Rough figures, taken from calculations and perturbed at random

wurtzite gallium mononitride [P63mc], phosphorus-vacancy pair (P_N–V_Ga)
functional: approximate HSE
remark: P_N–v_Ga(0) can rearrange into a lower defect; P_N–v_Ga can rearrange into a lower defect
binding energy Eb (neutral defects, positive = bound): 2.73 eV

α-quartz SiO2 [P3221], Al on Si's site next to C on O's site
functional: approximate HSE
remark: Al_Si–C_O(0) has rearranged away from the named sites
binding energy Eb (Al_Si^- + C_O^+ → (Al_Si-C_O)^0, positive = bound): 2.09 eV

theta-aluminum(III) oxide, silicon-silicon pair (Si_Al–Si_Al)
functional: approximate HSE
binding energy Eb (Si_Al^- + Si_Al^- → (Si_Al-Si_Al)^2-, positive = bound): 1.35 eV